Machine-learning estimates for possibly hypothetical materials (not calculations)

According to ML-r2SCAN+rVV10 with HSE06 band edges, F-43m BeSe(110) with a Pm-3m BaMoO3(111) overlayer (remark: this method failed a lab check) has an electron Schottky barrier of 1.17 eV.

At the ML-r2SCAN+rVV10 with HSE06 band edges level, P63/mmc Ti(10-10) on R3m GeTe(11-20) (remark: this method failed a lab check) shows an electron Schottky barrier of 0.50 eV.

According to ML-r2SCAN+rVV10 with HSE06 band edges, R-3m Bi2GeTe4(0001) with a Fm-3m Cu(100) overlayer (remark: this method failed a lab check) has an electron Schottky barrier of -0.46 eV.

According to ML-r2SCAN+rVV10 with HSE06 band edges, I4_1/a BaWO4(001) with a Fd-3m LaRh2(100) overlayer (remark: this method failed a lab check) has an electron Schottky barrier of 1.47 eV.

According to ML-r2SCAN+rVV10 with HSE06 band edges, F-43m CdTe(100) with a P6/mmm TiB2(10-12) overlayer (remark: this method failed a lab check) has an electron Schottky barrier of 0.25 eV.

According to ML-r2SCAN+rVV10 with HSE06 band edges, P-4m2 HgCdTe2(100) [zincblende (110)] with an I4/mcm Ni2B(110) overlayer (remark: this method failed a lab check) has an electron Schottky barrier of -0.31 eV.

According to ML-r2SCAN+rVV10 with HSE06 band edges, Pmn2_1 Cu2CdSiSe4(010) with a C2 Ni5Ge3(001) overlayer (remark: this method failed a lab check) has an electron Schottky barrier of 0.57 eV.

According to ML-r2SCAN+rVV10 with HSE06 band edges, F-43m AlAs(110) with an I4/mmm In(101) overlayer (remark: this method failed a lab check) has an electron Schottky barrier of 1.00 eV.

At the ML-r2SCAN+rVV10 with HSE06 band edges level, Fm-3m Ag(111) on Pnma LaYO3(110), fit 3 (remark: this method failed a lab check) shows an electron Schottky barrier of 3.54 eV.

According to ML-r2SCAN+rVV10 with HSE06 band edges, Pa-3 PtP2(110) with a C2/m NbAs2(001) overlayer (remark: this method failed a lab check) has an electron Schottky barrier of 1.11 eV.

At the ML-r2SCAN+rVV10 with HSE06 band edges level, Fm-3m Ni(100) on I-42m Cu2HgGeS4(103) (remark: this method failed a lab check) shows an electron Schottky barrier of 0.38 eV.

According to ML-r2SCAN+rVV10 with HSE06 band edges, Pnma GeS(001) with a Pm-3m NdZn(100) overlayer (remark: this method failed a lab check; 4f levels left out) has an electron Schottky barrier of 0.87 eV.

At the ML-r2SCAN+rVV10 with HSE06 band edges level, Pna2_1 LiB3O5(210) with a Fm-3m Au(110) overlayer (remark: this method failed a lab check) shows an electron Schottky barrier of 3.86 eV.

At the ML-r2SCAN+rVV10 with HSE06 band edges level, P4mm BaTiO3(100) with an I4/mmm ZrH2(101) overlayer (remark: this method failed a lab check) shows an electron Schottky barrier of 0.10 eV.

At the ML-r2SCAN+rVV10 with HSE06 band edges level, P63/mmc NiSb(10-10) on I41/a BaWO4(112), fit 4 (remark: this method failed a lab check) shows an electron Schottky barrier of 2.60 eV.

At the ML-r2SCAN+rVV10 with HSE06 band edges level, Amm2 BaTiO3(010) with a Fm-3m LaTe(100) overlayer (remark: this method failed a lab check) shows an electron Schottky barrier of 0.14 eV.